Machine-learning estimates, not calculations

estimated r2SCAN+rVV10 gives cubic ScAl₃(100) covered by hexagonal Zr₅Si₃(101̄0) a work of separation W_sep of 3.1 J/m^2.
estimated r2SCAN+rVV10 predicts that P63/mmc Cr2AlC(10-10) on F-43m GaN(110) (remark: this method failed a lab check: work of separation) has a work of separation W_sep of 1.5 J/m^2.
estimated r2SCAN+rVV10 predicts that cubic K₂Se(111) covered by cubic DyH₂(110) (remark: this method failed a lab check: work of separation) has a work of separation W_sep of 0.4 J/m^2.
estimated r2SCAN+rVV10 predicts that Au(001) on VSi2(0001) (C40 structure) (remark: this method has passed no lab check, and failed one on pairs that react) has a work of separation W_sep of 2.6 J/m^2.
estimated r2SCAN+rVV10 predicts that CoAl(110) on RuO2(100) (rutile structure) (remark: this method has passed no lab check, and failed one on pairs that react) has a work of separation W_sep of 3.2 J/m^2.
estimated r2SCAN+rVV10 predicts that rhombohedral RbHoSe₂(101̄4) covered by L12 NbRh₃(111) (remark: this method failed a lab check: work of separation) has a work of separation W_sep of 1.5 J/m^2.
estimated r2SCAN+rVV10 predicts that tetragonal PbTiO₃(100) covered by tetragonal BaWO₄(001) has a work of separation W_sep of 1.2 J/m^2.
estimated r2SCAN+rVV10 predicts that tetragonal CdSiAs₂(101) covered by rhombohedral Al₂O₃(011̄2) has a work of separation W_sep of 0.4 J/m^2.